A fitted model's guesses for possibly hypothetical materials:

We ran ML-r²SCAN+rVV10 on Co2Se in Cmcm, #63 and found that its shear modulus μ is 29.7 GPa.

When Pd5Rh4Sc6Te2 in I4mm, #107 is calculated with ML-r²SCAN, the shear modulus μ is 43.4 GPa.

When PaP2 in P4/nmm is calculated with ML-r²SCAN+rVV10, the shear modulus μ is 74 GPa.

When LiN5Ta4 in R-3m, #166 is calculated with ML-r²SCAN, the shear modulus μ is 148 GPa.

When Ca2GeTe4 in P21/c, #14 is calculated with ML-r²SCAN, the shear modulus μ is 12.5 GPa.

We ran ML-r²SCAN+rVV10 on ordered Ti0.75Zr0.25N in P3, #143 and found that its shear modulus μ is 183 GPa.

We ran ML-r²SCAN+D4 on Ga3SbS6 in P21/m and found that its shear modulus μ is 16.3 GPa.

We ran ML-r²SCAN on Ag8Al5Cu12Sc5Zr10 in P-3m1, #164 and found that its shear modulus μ is 46.9 GPa.